Nb₂B₃ (010) with a ScS (100) overlayer; ML-r2SCAN+rVV10 (remark: this method failed a lab check); work of separation (WoS): 2.32 J/m^2
P21/c GeS2(001) on R-3m SmSI(0001); ML-r2SCAN+rVV10 (remark: this method failed a lab check); work of separation (WoS): 0.13 J/m^2
Pnnm CaBr2(100) on P-4m2 AlInAs2(001) [zincblende (100)]; ML-r2SCAN+rVV10 (remark: this method failed a lab check); work of separation (WoS): 0.35 J/m^2
ThS₂ (100) with a Cu (100) overlayer; ML-r2SCAN+rVV10 (remark: this method failed a lab check); work of separation (WoS): 1.33 J/m^2
KNbO₃ (010) with an Al (100) overlayer; ML-r2SCAN+rVV10 (remark: this method failed a lab check); work of separation (WoS): 1.22 J/m^2
PdMoO₄ (010) [Pnna] with a MoP (0001) overlayer; ML-r2SCAN+rVV10 (remark: this method failed a lab check); work of separation (WoS): 3.00 J/m^2
R-3m NaErS2(10-14) on Pm-3m SrZrO3(100); ML-r2SCAN+rVV10 (remark: this method failed a lab check); work of separation (WoS): 1.85 J/m^2
Dy₂O₃ (110) with a Mo (110) overlayer; ML-r2SCAN+rVV10 (remark: this method failed a lab check); work of separation (WoS): 1.55 J/m^2
Cmcm ScGe(010) on Pnma Sb2S3(100); ML-r2SCAN+rVV10 (remark: this method failed a lab check); work of separation (WoS): 1.26 J/m^2
Fm-3m SrTe(100) on Fd-3m Si(100); ML-r2SCAN+rVV10 (remark: this method failed a lab check); work of separation (WoS): 0.76 J/m^2
Si (111) with an InI (001) overlayer; ML-r2SCAN+rVV10 (remark: this method failed a lab check); work of separation (WoS): 1.26 J/m^2
Fm-3m PbF2(111) on Fm-3m Mg2Sn(111); ML-r2SCAN+rVV10 (remark: this method failed a lab check); work of separation (WoS): 0.93 J/m^2